| Crystal | Symmetry | System | Theory | Frequency below which phonons contribute 90% of κL [cm-1] |
|---|---|---|---|---|
| ordered Ba1.5Ca0.5NaBO4 | I-42m, #121 | 300 K | ML-r2SCAN | 236 |
| LiSr2P3O10 | P21/m, #11 | 300 K | ML-r2SCAN+U | 172 |
| MnScReO7 | P-3 | at 300 K | ML-r2SCAN+U | 212 |
| SrCaReGaO5 | C2, #5 | 300 K | ML-r2SCAN+U | 212 |
| In2Nb6PuCl18 | R-3, #148 | 300 K | ML-r2SCAN+U | 157 |
| RaTcN3 | P63/mmc, #194 | 300 K | ML-r2SCAN | 241 |
| Sr2OCl2 | Ibam, #72 | 300 K | ML-r2SCAN | 253 |
| Na5IO6 | C2/m, #12 | 300 K | ML-r2SCAN | 209 |
| TbZnSb | F-43m, #216 | 300 K | ML-r2SCAN | 100 |
| Ca2Mn3P10O30 | Pbcn, #60 | 300 K | ML-r2SCAN+U | 244 |
| SrSe2S | P-421m, #113 | 300 K | ML-r2SCAN+rVV10 | 105 |
| TaBi2Br3O4 | P1, #1 | 300 K | ML-r2SCAN+rVV10 | 317 |
| YBiS3 | P21/m | at 300 K | ML-r2SCAN+rVV10 | 109 |
| TiGeTe4 | Cmc21 | at 300 K | ML-r2SCAN+rVV10 | 79 |
| Cu2HgSnS4 | I-42m, #121 | 300 K | ML-r2SCAN | 88 |
| Ba2CdB6O12 | R-3, #148 | 300 K | ML-r2SCAN | 113 |